Estimated by a model fitted to DFT

Formula & Symmetry & System & Method & Result \\
\hline
alpha-alumina & - & Sn_Al-Ti_Al pair & surrogate HSE06 & binding energy (positive if they attract) (Sn_Al(-1) + Ti_Al(0) → Sn_Al–Ti_Al(-1)) 0.5 eV \\
tetragonal rutile tin dioxide & - & In_Sn-In_Sn pair & ML-predicted HSE06 & binding energy (positive if they attract) (In_Sn(0) + In_Sn(0) → In_Sn–In_Sn(0)) 0.73 eV \\
diamond cubic silicon & - & K_i-Ni_i pair & ML-HSE06 & binding energy (positive if they attract) (between neutral defects) 0.04 eV \\
4H-silicon carbide & - & carbon antisite on the silicon site complexed with substitutional vanadium on the carbon site & surrogate HSE06 & binding energy (positive if they attract) (C_Si(0) + vanadium_C(0) → C_Si–vanadium_C(0)) 2.1 eV \\
beta-gallium oxide & C2/m, #12 & Mg_Ga-F_i pair & estimated HSE06 & binding energy (positive if they attract) (between neutral defects) 0.95 eV \\
HZO (HfZrO4) & Pc, #7 & C_i-H_i pair, an ordered alloy & surrogate HSE06 & binding energy (positive if they attract) (C_i(-2) + H_i(-1) → C_i–H_i(-3)) 0.46 eV \\
HfO2 & Pca21 & C on Hf's site next to Cu on Hf's site & ML-predicted HSE06 & binding energy (positive if they attract) (between neutral defects) 1.47 eV \\
α-quartz SiO2 & P3221 & interstitial N next to interstitial Na & surrogate HSE06 & binding energy (positive if they attract) (N_i(+2) + Na_i(+1) → N_i–Na_i(+3)) -1.6 eV \\
zinc-blende BAs & - & Cu on B's site next to In on B's site & surrogate HSE06 & binding energy (positive if they attract) (Cu_B(0) + In_B(0) → Cu_B–In_B(0)) 0.26 eV \\
MgO & Fm-3m & N on O's site next to interstitial F & estimated HSE06 & binding energy (positive if they attract) (Fermi level at mid-gap) -0.32 eV \\
zirconium silicate (ZrSiO4) & I41/amd, #141 & O_Zr-Ti_Si pair & ML-HSE06 & binding energy (positive if they attract) (O_Zr(+2) + Ti_Si(0) → O_Zr–Ti_Si(+2)) 0.92 eV \\
zinc-blende CdTe & F-43m & Br on Te's site next to Ca on Cd's site & ML-HSE06 & binding energy (positive if they attract) (Fermi level at the conduction band's bottom) 0.28 eV \\